# Learned estimates of DFT results for real and hypothetical materials (not calculations)

LiTa10TiS18 (P-3m1), (10-10) surface; ML-PBEsol; vacuum work function: 4.4 eV
Ge20S34Sb33Te13 glass; ML-r2SCAN with HSE06's shift (remark: a learned potential made the glass; this method failed a lab check); estimated optical band gap (Tauc): 0.7 eV
BeSnP2 (I-42d), at 300 K; ML-r2SCAN+rVV10; lattice thermal conductivity without isotope scattering: 41 W/m-K
film of ZnO(10-10) on BaNiF6(10-10); ML-r2SCAN+rVV10 with HSE06 band edges; band offset VBM(ZnO) − VBM(BaNiF6): 2.8 eV
monoclinic ZrRuTe4 (P2_1/m, monoclinic), (10-3)-oriented surface; ML-r²SCAN; surface energy γ: 0.2 J/m2
amorphous P51H49 at 1.778 g/cm³; ML-r2SCAN+rVV10 (remark: a learned potential made the glass); ΔE_form: 0.1 eV atom⁻¹
β-Al0.75Ga1.25O3/β-Al0.75In0.25GaO3 on β-Al0.5In0.25Ga1.25O3(001); an ML model of a dielectric-dependent hybrid+SOC (remark: this method failed a lab check); band offset VBM(β-Al0.75Ga1.25O3) − VBM(β-Al0.75In0.25GaO3): 0.0 eV
orthorhombic CsBaI3 (Pccm, orthorhombic); ML-HSE06; estimated bandgap energy: 4.7 eV
Be3MoN4 (I-42m); ML-r2SCAN+rVV10; bulk elastic modulus: 199 GPa
orthorhombic Lu2NiS4 (Pnma, orthorhombic), (001)-oriented surface; ML-r²SCAN; surface energy γ: 0.7 J/m2
ZnS (P63mc), Ni on Zn's site, in the growth that favours it most; ML-r2SCAN with HSE06 band edges (remark: further charges may be stable); E_form (EF at midgap): 0.4 eV
In0.81Sn0.14Si0.05O1.595 glass; ML-r2SCAN+rVV10 (remark: a learned potential made the glass); ΔE_form: -1.8 eV atom⁻¹
Ba5Ti4TaO15 (Cmmm); ML-r2SCAN+U; ΔHf: -3.4 eV atom⁻¹
monoclinic Zr2Se3 (Cc, monoclinic); ML-r²SCAN; estimated bandgap energy: 0.0 eV
AlY/ZrO2 interface, with 7 O/nm² at the interface; ML-r²SCAN (remark: a learned potential made the glass); ideal work of separation with unrelaxed surfaces: 3.6 J/m2
rhombohedral Al3GaSi6P2 (R3m, rhombohedral); ML-r²SCAN; static relative permittivity: 11
tetragonal Mn4IrPd2Ga (I-4m2, tetragonal); ML-r²SCAN; ΔHf: -0.4 eV atom⁻¹
tetragonal Cu3SiSe4 (I-42m, tetragonal), (101)-oriented surface; ML-r²SCAN; surface energy γ: 0.5 J/m2
AlAs/Si0.21875Ge0.75Sn0.03125 on a (001) Si0.75Ge0.25 substrate; ML-HSE06+SOC (remark: this method failed a lab check); band offset VBM(AlAs) − VBM(Si0.21875Ge0.75Sn0.03125): -1.1 eV
Ca2GeO4 (Imma); ML-r²SCAN; static relative permittivity: 11
tetragonal Ta35Al2SnWN21 (I4/m, tetragonal); ML-r²SCAN; estimated bandgap energy: 0.0 eV
film of LaVO4(010) on RbSmO2(10-11); ML-r2SCAN+rVV10 with HSE06 band edges (remark: 4f levels left out); band offset VBM(LaVO4) − VBM(RbSmO2): -1.7 eV
rhombohedral Pd3Se4 (R-3m, rhombohedral), (10-17)-oriented surface; ML-r²SCAN; r2SCAN-calculated oxygen adsorption energy ΔE_O: 1.7 eV
cubic Nd2Ti2O7 (Fd-3m, cubic); ML-r2SCAN, quasi-harmonic to first order; mean linear thermal expansion coefficient at room temperature from r2SCAN: 13 ppm/K
orthorhombic Sc2YH3O3 (Imm2, orthorhombic), (010)-oriented surface; ML-r²SCAN; ionisation energy: 5.8 eV
OsZr on amorphous HfSiO4 with 7 O/nm² between them; ML-r²SCAN (remark: a learned potential made the glass); ideal work of separation with unrelaxed surfaces: 2.1 J/m2
Ge3In2O9 (P63/m); ML-HSE06+D3; estimated bandgap energy: 4.3 eV
hexagonal YErMgB8Au (P6/mmm, hexagonal); ML-r²SCAN; bulk elastic modulus: 177 GPa
Al7As50Te43 glass; ML-HSE06 (remark: a learned potential made the glass); estimated energy gap excluding band tails: 1.5 eV
tetragonal CrTaO4 (I4_1md, tetragonal), one chromium and one tantalum atom with their lattice sites swapped, charge: 0; ML-r²SCAN; antisite pair formation energy (nearby sites): 0.5 eV
cubic InGa7As8 (F-43m, cubic); ML-r2SCAN+rVV10; shear elastic modulus: 44 GPa
face-centered cubic Al, Ir as a dilute alloying solute; ML-r²SCAN; solution energy relative to the elemental solute: -2.2 eV